Na2 O3 Se1 (No. 147); ML-r²SCAN + spin-orbit coupling; SOC-induced spin-splitting parameter α (conduction band) 0.000 eV Å
LiInCl4 (C2/c); ML-r²SCAN + spin-orbit coupling; SOC-induced spin-splitting parameter α (conduction band) 0.000 eV Å
Ag1 Br6 In1 Na2 (No. 14); ML-r²SCAN + spin-orbit coupling; SOC-induced spin-splitting parameter α (conduction band) 0.000 eV Å
C7H12INO (No. 2); ML-r²SCAN + spin-orbit coupling; SOC-induced spin-splitting parameter α (conduction band) 0.000 eV Å
FrLi2Be2H7 (Pnma); ML-r²SCAN + spin-orbit coupling; SOC-induced spin-splitting parameter α (conduction band) 0.000 eV Å
Al3 Cu6 I6 Li6 Nb1 Te10 (No. 119); ML-r²SCAN + spin-orbit coupling; SOC-induced spin-splitting parameter α (conduction band) 0.104 eV Å
Cd5 Mg5 S8 Te2 (No. 87); ML-r²SCAN + spin-orbit coupling; SOC-induced spin-splitting parameter α (conduction band) 0.000 eV Å
Te5H6ClN3O2 (P-1); ML-r²SCAN + spin-orbit coupling; SOC-induced spin-splitting parameter α (conduction band) 0.000 eV Å
Sr3Bi(BO3)3 (R-3); ML-r²SCAN + spin-orbit coupling; SOC-induced spin-splitting parameter α (conduction band) 0.000 eV Å
Ce1 O8 Tl2 Y1 (No. 65); ML-r²SCAN + spin-orbit coupling; SOC-induced spin-splitting parameter α (conduction band) 0.000 eV Å
C8H10N2O3 (No. 9); ML-r²SCAN + spin-orbit coupling; SOC-induced spin-splitting parameter α (conduction band) 0.008 eV Å
Ca3 O8 Si2 Zn1 (No. 14); ML-r²SCAN + spin-orbit coupling; SOC-induced spin-splitting parameter α (conduction band) 0.000 eV Å